Approximate values from a learned model for known or invented materials

ML-DFT-r2SCAN gives the (021) surface of Ta<sub>4</sub>CoGe (space group Cmme) a γ<sub>surf</sub> of 2.63 J m⁻².
ML-DFT-r2SCAN predicts that the (010) surface of Cu16PbMg7Ge8Se32 (space group P1) has a γ<sub>surf</sub> of 0.37 J m⁻².